Surrogate-model predictions

Fm-3m NaI(110) on Pna21 ZnCl2(010) by ML-estimated r2SCAN+rVV10 => ideal work of separation 0.46 J m⁻²
P4_2/mnm RuO2 (100) with a P-31m Ta2N (10-10) overlayer by ML-estimated r2SCAN+rVV10 => ideal work of separation 4.2 J m⁻²
P4mm BaTiO3 (110) with a Fm-3m LiBr (100) overlayer by ML-estimated r2SCAN+rVV10 => ideal work of separation 0.67 J m⁻²
P6_3/mmc Mg (0001) with a P6_3/mcm Zr5Al3C (0001) overlayer by ML-estimated r2SCAN+rVV10 => ideal work of separation 2.21 J m⁻²